ML-r2SCAN gives orthorhombic Y$_2$Mg$_3$Zr$_6$Zn$_3$Pt (Pmm2, No. 25) a Poisson ratio of 0.301. ML-r2SCAN gives orthorhombic MnNb$_2$Ga$_7$FeCo$_8$ (Pnma, No. 62) an imaginary part of the interband dielectric function at 1.5 eV of 25.5. ML-r2SCAN gives tetragonal YIrGa$_4$Ge (P4/mmm, No. 123) an electrical resistivity times electron MFP of 15.4 ×10⁻¹⁶ Ω m². ML-r2SCAN+rVV10 gives Sr2Pd3Bi4 (Fmmm) a mean atomic volume of 26.4 Å3/atom. ML-r2SCAN gives hexagonal La$_2$PdGe$_6$ (P-62m, No. 189) an imaginary part of the interband dielectric function at 1 eV of 40.8. ML-r2SCAN gives hexagonal MoNiP (P-62m, No. 189) an imaginary part of the interband dielectric function at 0.75 eV of 42.6. ML-r2SCAN+rVV10 predicts that the W(110)/LaInO$_3$(010) interface (remark: this method failed a lab check) has a contact angle of 103 °. ML-r2SCAN+rVV10 gives Na3Ca2YbLaSb2 (Amm2) a D(E$_F$) with spin-orbit interaction of 0.550 per eV per atom. ML-r2SCAN predicts that rhombohedral La$_5$Mn$_8$AlPb$_8$W$_2$ (R3, No. 146) has an ε$_1$ at 633 nm of 3.2. ML-r2SCAN gives rhombohedral Co$_3$Ag$_2$Pd$_{21}$Au$_2$ (R-3m, No. 166) a current spin polarization of 37 %. ML-r2SCAN+rVV10 predicts that LiPbBiCl6 (P-31c) has a hole density-of-states effective mass of 0.89 mₑ. ML-r2SCAN gives tetragonal ScV$_4$Al$_8$ (I4/mmm, No. 139) an E-modulus of 211 GPa.